Estimated by a model fitted to DFT

With ML-predicted DFT-HSE06, we obtain for S migration by the interstitial mechanism in SiC (P63mc) (4H, charge -2) a migration barrier of 1.69 eV.

With ML-predicted DFT-r2SCAN, we obtain for vacancy-mediated vanadium diffusion on the N sublattice in rock-salt zirconium(III) nitride a migration barrier of 3.74 eV.

Calculations on a C interstitial neighboring a vanadium interstitial in diamond cubic elemental silicon with estimated DFT-HSE06 (remark: shallow levels aren't counted) yield a donor ionization energy (+/0) of 0.37 eV.

With surrogate DFT-HSE06, we obtain for S on N's site next to interstitial Cr in wurtzite AlN (P63mc) (remark: shallow levels aren't counted) a (3+/2+) triple donor level above the valence band of 1.29 eV.

Calculations on Zn-site Si neighboring the Zn self-interstitial in zinc-blende ZnS with ML-predicted DFT-HSE06 yield a binding energy (neutral pair from neutral constituents, > 0 is attractive) of 1.25 eV.

With estimated DFT-r2SCAN, we obtain for Vac_Si-mediated Ru_Si diffusion in fluorite-type cobalt disilicide a migration barrier of 1.99 eV.

Calculations on Si migration by the interstitial mechanism in BAs (F-43m) (zinc-blende, charge +2) with ML-estimated DFT-HSE06 yield a migration barrier of 1.64 eV.

With ML-predicted DFT-r2SCAN, we obtain for Vac_Ga-mediated P_Ga diffusion in zinc-blende gallium(III) antimonide (-1 charge state) a migration barrier of 1.94 eV.

Calculations on N-site As neighboring Ga-site Y in hexagonal gallium mononitride with ML-predicted DFT-HSE06 yield a binding energy (neutral pair from neutral constituents, > 0 is attractive) of -0.37 eV.

Calculations on Lu on Hf's site next to Y on Hf's site in HfO2 (Pca21) with ML-DFT-HSE06 yield a binding energy (neutral pair from neutral constituents, > 0 is attractive) of 0.72 eV.

With ML-predicted DFT-r2SCAN, we obtain for As_i diffusion in bulk 2H-tungsten(IV) sulfide (neutral) a migration barrier of 0.78 eV.

With ML-DFT-HSE06, we obtain for Zr-site Ti neighboring a N interstitial in monoclinic zirconium(IV) oxide a binding energy ((Ti_Zr–N_i)³⁺ from Ti_Zr⁰ + N_i³⁺, > 0 is attractive) of 0.95 eV.

Calculations on Ti-site Hf neighboring a Cl interstitial in rutile titanium(IV) oxide with ML-DFT-HSE06 yield a binding energy (neutral pair from neutral constituents, > 0 is attractive) of 0.04 eV.

Calculations on Mn migration by the interstitial mechanism in MgO (Fm-3m) (rock-salt, charge 0) with ML-predicted DFT-HSE06 yield a migration barrier of 0.25 eV.

Calculations on Ga-site Ti neighboring an As vacancy defect in cubic gallium monoarsenide with ML-estimated DFT-HSE06 yield a binding energy (Fermi energy at the valence band edge, > 0 is attractive) of 0 eV.

With ML-predicted DFT-HSE06, we obtain for Nb on Sc's site next to Re on Sc's site in cubic Sc2O3 (Ia-3) a binding energy ((Nb_Sc–Re_Sc)⁺ from Nb_Sc⁺ + Re_Sc⁰, > 0 is attractive) of 0.59 eV.

Calculations on interstitial vanadium diffusion in bulk 2H-moly disulfide (+1 charge state) with ML-DFT-r2SCAN yield a migration barrier of 1.21 eV.

With ML-estimated DFT-HSE06, we obtain for Ge on Be's site next to interstitial H in wurtzite BeO (P63mc) (remark: shallow levels aren't counted) a (+/-) transition level above the valence band of 6.19 eV.

With surrogate DFT-HSE06, we obtain for Ga-site Nb neighboring O-site P in beta-gallium sesquioxide a binding energy ((Nb_Ga–P_O)⁷⁺ from Nb_Ga²⁺ + P_O⁵⁺, > 0 is attractive) of -2.32 eV.

Calculations on Si_i diffusion in bixbyite yttrium sesquioxide (+2 charge state) with ML-estimated DFT-HSE06 yield a migration barrier of 1.86 eV.

Calculations on O-site I neighboring O-site P in monoclinic InGaZnO4 (indium gallium zinc oxide) (P2/m) (compositionally ordered alloy) with ML-DFT-HSE06 (remark: shallow levels aren't counted) yield a (6+/4+) transition level above the valence band of 0.75 eV.

With estimated DFT-HSE06, we obtain for Al-site Sc neighboring O-site Te in alpha-aluminum(III) oxide a binding energy ((Sc_Al–Te_O)⁰ from Sc_Al⁰ + Te_O⁰, > 0 is attractive) of 0.39 eV.

Calculations on La-site C neighboring La-site Ta in A-type lanthanum sesquioxide with ML-predicted DFT-HSE06 (remark: shallow levels aren't counted) yield a (3+/-) transition level above the valence band of 3.82 eV.

With surrogate DFT-HSE06, we obtain for Mn_i diffusion in ordered zinc-blende As2GaIn (+1 charge state) a migration barrier of 0.48 eV.